Machine-learning estimates, not calculations

- orthorhombic Ir3Si4(100) deposited on B2 HoMg(100): ML-r2SCAN+rVV10 work of separation W_sep 3.8 J m⁻²
- K(110) on TiO2(001) (anatase structure): ML-r2SCAN+rVV10 (remark: this method failed a lab check: a work of adhesion's change between two substrates) work of separation W_sep 1.2 J m⁻²
- cubic Sc4C3(110) deposited on cubic lanthanum aluminate (110): ML-r2SCAN+rVV10 work of separation W_sep 1.8 J m⁻²
- B2 VTc(100) deposited on tetragonal Ba2HfS4(001): ML-r2SCAN+rVV10 (remark: this method failed a lab check: work of separation) work of separation W_sep 1.7 J m⁻²
- C2/m CuAl(001) on P-3m1 TiSe2(0001): ML-r2SCAN+rVV10 work of separation W_sep 1.1 J m⁻²
- hexagonal Zr5Si3(0001) deposited on orthorhombic nickel germanide (101): ML-r2SCAN+rVV10 work of separation W_sep 3.9 J m⁻²
- bismuth(0001) on lithium tantalate (11−20): ML-r2SCAN+rVV10 (remark: this method failed a lab check: a work of adhesion's change between two substrates) work of separation W_sep 0.3 J m⁻²
- trigonal discandium carbide (0001) deposited on fcc palladium(111): ML-r2SCAN+rVV10 work of separation W_sep 4.8 J m⁻²
- Fm-3m TaN(100) on Pm-3m Sc3InN(100): ML-r2SCAN+rVV10 work of separation W_sep 4.2 J m⁻²
- lithium(110) on zinc blende-structured silicon carbide (110): ML-r2SCAN+rVV10 (remark: this method failed its lab check) work of separation W_sep 2.3 J m⁻²
- hexagonal titanium(10-10) deposited on hexagonal magnesium(0001): ML-r2SCAN+rVV10 work of separation W_sep 2.4 J m⁻²
- Fm-3m K2SiF6(111) on C2/c Nb2O5(100): ML-r2SCAN+rVV10 work of separation W_sep 0.3 J m⁻²
- hexagonal technetium(0001) deposited on cubic lithium selenide (111): ML-r2SCAN+rVV10 (remark: this method failed a lab check: work of separation) work of separation W_sep 1 J m⁻²
- hexagonal vanadium aluminum carbide (0001) deposited on cubic lead selenide (100): ML-r2SCAN+rVV10 (remark: this method failed a lab check: work of separation) work of separation W_sep 2.7 J m⁻²
- cubic PdCu3(110) deposited on cubic yttrium dodecaboride (111): ML-r2SCAN+rVV10 work of separation W_sep 3.8 J m⁻²
- CsCl-type HoHg(111) deposited on fcc aluminum(111): ML-r2SCAN+rVV10 work of separation W_sep 2.1 J m⁻²
- orthorhombic yttrium monosilicide (001) deposited on triclinic HZO(001) [baddeleyite (001)]: ML-r2SCAN+rVV10 (remark: this method failed a lab check: work of separation) work of separation W_sep 1.8 J m⁻²
- tetragonal pentamolybdenum trisilicide (101) deposited on tetragonal Mo5Ge3(101): ML-r2SCAN+rVV10 work of separation W_sep 4.6 J m⁻²
- tetragonal Y2BiO2(101) deposited on cubic cobalt aluminide (110): ML-r2SCAN+rVV10 work of separation W_sep 1.6 J m⁻²
- cubic AuZn(110) deposited on hexagonal actinium chloride (10-10): ML-r2SCAN+rVV10 (remark: this method failed a lab check: work of separation) work of separation W_sep 0.3 J m⁻²
- cubic AuZn(110) deposited on cubic nickel monoaluminide (110): ML-r2SCAN+rVV10 work of separation W_sep 2.7 J m⁻²
- rhodium(111) on osmium diboride (110): ML-r2SCAN+rVV10 (remark: this method has passed no lab check, and failed one on pairs that react) work of separation W_sep 4.5 J m⁻²
- cubic Ta3Al2C(110) deposited on cubic nickel monoaluminide (110): ML-r2SCAN+rVV10 work of separation W_sep 3.5 J m⁻²
- antifluorite dirhodium phosphide (100) deposited on cubic lanthanum dihydride (110): ML-r2SCAN+rVV10 work of separation W_sep 3.2 J m⁻²
- tetragonal hafnium dihydride (101) deposited on cubic YMg(100): ML-r2SCAN+rVV10 work of separation W_sep 2 J m⁻²
- orthorhombic chrome carbide (001) deposited on orthorhombic Ba2PdF6(100): ML-r2SCAN+rVV10 (remark: this method failed a lab check: work of separation) work of separation W_sep 1.3 J m⁻²
- orthorhombic molybdenum diphosphide (010) deposited on α-Cr2O3(10-11): ML-r2SCAN+rVV10 (remark: this method failed a lab check: work of separation) work of separation W_sep 1.5 J m⁻²
- hexagonal palladium monotelluride (0001) deposited on β-NaN3(01-12): ML-r2SCAN+rVV10 (remark: this method failed a lab check: work of separation) work of separation W_sep 0.5 J m⁻²
- Pm-3m PdCu3(110) on Pnma NiSi(001): ML-r2SCAN+rVV10 work of separation W_sep 3.5 J m⁻²
- Pm-3m Sc3InN(110) on I-42d AgAlTe2(103): ML-r2SCAN+rVV10 (remark: this method failed a lab check: work of separation) work of separation W_sep 1.9 J m⁻²
- Pnma Cr3C(010) on P-31m Ta2N(0001): ML-r2SCAN+rVV10 work of separation W_sep 6.5 J m⁻²
- spinel zinc thioaluminate (110) deposited on cubic beryllium selenide (110): ML-r2SCAN+rVV10 work of separation W_sep 0.5 J m⁻²